Surrogate-model predictions

{"formula": "4H-silicon carbide", "case": "complex formed by an Ag substitutional on C and a Ti substitutional on Si", "xc": "ML-estimated HSE06", "binding energy of the complex ((Ag_C-Ti_Si)^• formed from Ag_C^• + Ti_Si^×, positive means attraction) [eV]": 1.07}
{"formula": "sinoite (disilicon dinitride oxide)", "case": "complex formed by an Ag substitutional on Si and a Li substitutional on Si", "xc": "ML-estimated HSE06", "binding energy of the complex (EF = Ev + Eg/2, positive means attraction) [eV]": -1}
{"formula": "zincblende indium(III) phosphide", "sg": "F-43m", "case": "complex formed by a P vacancy and a Cr interstitial defect", "xc": "ML-estimated HSE06", "binding energy of the complex ((V_P-Cr_i)^× formed from V_P′ + Cr_i^•, positive means attraction) [eV]": 1.56}
{"formula": "α-aluminum oxide", "sg": "R-3c", "case": "complex formed by a Fe substitutional on Al and an Al vacancy", "xc": "estimated HSE06", "binding energy of the complex ((Fe_Al-V_Al)′′′′ formed from Fe_Al′ + V_Al′′′, positive means attraction) [eV]": -0.97}
{"formula": "bixbyite indium(III) oxide", "sg": "Ia-3", "case": "complex formed by a Si substitutional on In and a N interstitial defect", "xc": "estimated HSE06", "binding energy of the complex ((Si_In-N_i)^• formed from Si_In^• + N_i^×, positive means attraction) [eV]": 1.05}
{"formula": "diamond-cubic germanium", "case": "complex formed by a Bi substitutional and a Ni substitutional", "xc": "estimated HSE06", "binding energy of the complex (neutral pair from neutral constituents, positive means attraction) [eV]": 0.84}
{"formula": "β-gallium(III) oxide", "sg": "C2/m", "case": "complex formed by a Cu interstitial defect and a native O interstitial", "xc": "ML-estimated HSE06", "binding energy of the complex (neutral pair from neutral constituents, positive means attraction) [eV]": 1.89}
{"formula": "baddeleyite-type hafnia", "case": "complex formed by a Li substitutional on Hf and a Ti substitutional on Hf", "xc": "estimated HSE06", "binding energy of the complex ((Li_Hf-Ti_Hf)^• formed from Li_Hf^• + Ti_Hf^×, positive means attraction) [eV]": 0.29}